Surrogate-model predictions

ML-estimated r²SCAN+rVV10 gives CaH2(100) (Pnma) with a TiSi2(001) (Cmcm) overlayer (remark: this method failed a lab check: work of separation) a work of separation of 1.51 J/m2. ML-estimated r²SCAN+rVV10 predicts that BaSi2O5(100) (Pnma) with a Hf5Si3(0001) (P63/mcm) overlayer (remark: this method failed a lab check: work of separation) has a work of separation of 1.26 J/m2. ML-estimated r²SCAN+rVV10 predicts that CaGa4O7(20-1) (C2/c) with an YNi2(111) (Fd-3m) overlayer (remark: this method failed a lab check: work of separation) has a work of separation of 3.4 J/m2. ML-estimated r²SCAN+rVV10 predicts that La2Zr2O7(110) (Fd-3m) with a Hf5Te4(100) (I4/m) overlayer (remark: this method failed a lab check: work of separation) has a work of separation of 1.16 J/m2. ML-estimated r²SCAN+rVV10 predicts that P6/mmm SrAg5(0001) on R-3m MgB9N(0001) (remark: this method failed a lab check: work of separation) has a work of separation of 1.93 J/m2. ML-estimated r²SCAN+rVV10 gives Pm-3m TiRu(100) on Cmc21 Ag2GeS3(010) (remark: this method failed a lab check: work of separation) a work of separation of 3.43 J/m2. ML-estimated r²SCAN+rVV10 predicts that TiRe(100) (Pm-3m) with a V3Ge(100) (Pm-3n) overlayer has a work of separation of 5.76 J/m2. ML-estimated r²SCAN+rVV10 gives a film of Li(110) on Ta-terminated Ta2N(0001) (remark: this method has passed no lab check, and failed one on pairs that react) a work of separation of 2.26 J/m2. ML-estimated r²SCAN+rVV10 predicts that Ir(111) (Fm-3m) with a V2AlC(0001) (P63/mmc) overlayer has a work of separation of 6.62 J/m2. ML-estimated r²SCAN+rVV10 gives a film of Mg(0001) on HfN(110) (remark: this method has passed no lab check, and failed one on pairs that react) a work of separation of 2.22 J/m2. ML-estimated r²SCAN+rVV10 predicts that P3121 Te(10-10) on Fm-3m BaS(100) has a work of separation of 0.39 J/m2. ML-estimated r²SCAN+rVV10 gives Ti9Se2(010) (Pbam) with a RhTe(10-10) (P63/mmc) overlayer a work of separation of 1.56 J/m2.